# Learned estimates of DFT results (not first-principles results)

ML-DFT-r2SCAN run on NaMn2Te4 (space group R-3m) finished: room-temperature resistivity = 78 micro-ohm cm
ML-r2SCAN+rVV10 run on trigonal SrSb2O6(10-12)/cubic TmAu(100) interface (remark: this method failed a lab check) finished: interface separation energy = 4.53 J m-2
ML-r2SCAN+rVV10 run on Ge5SeS (space group No. 65) finished: bare plasma frequency ω_pl = 1.10 eV
ML-r2SCAN+U run on CoB2S4O16 (space group No. 14) (remark: without LO-TO splitting) finished: maximum zone-center phonon frequency (no LO-TO splitting) = 1447 1/cm
ML-r2SCAN+rVV10 run on a-(In2O3)0.527(SiO2)0.473 (remark: a learned potential made the glass) finished: mass density ρ_m = 5.50 g/cm3
an ML model of a learned potential run on a-Ge44Si24Se32 (at.%) finished: ρ_mass = 4.22 g/cm3
ML-r2SCAN+rVV10 with HSE06 band edges run on PtSe2 monolayer/Td-MoTe2 (remark: this method failed a lab check) finished: n-type barrier height = 0.81 eV
ML-r2SCAN+rVV10 run on AgMoAsS (space group No. 156) finished: m_e* = 0.44 m_e